Estimated by a model fitted to DFT

- P63/mmc PtSn(10-10) on Fm-3m Ir(100): ML-r2SCAN+rVV10 interfacial work of separation 3.34 J/m²
- Fd-3m MgCu2(100) on Fm-3m SrTe(100): ML-r2SCAN+rVV10 (remark: this method failed a lab check: work of separation) interfacial work of separation 1.15 J/m²
- SrRuO3(010)/As2Te3(001) interface: ML-r2SCAN+rVV10 (remark: this method failed a lab check: work of separation) interfacial work of separation 0.87 J/m²
- Li(100)/KCl(100) interface: ML-r2SCAN+rVV10 (remark: this method failed a lab check: work of separation) interfacial work of separation 0.21 J/m²
- PrCd(100)/Mg(10-11) interface: ML-r2SCAN+rVV10 interfacial work of separation 1.49 J/m²
- Pt2Si(101)/LaSn3(100) interface: ML-r2SCAN+rVV10 interfacial work of separation 2.46 J/m²
- P63/mcm Zr5Ge3(10-10) on P-6m2 LiPd(10-10): ML-r2SCAN+rVV10 interfacial work of separation 3.49 J/m²
- PrPt2(110)/GdTaO4(001) interface: ML-r2SCAN+rVV10 (remark: this method failed a lab check: work of separation) interfacial work of separation 1.5 J/m²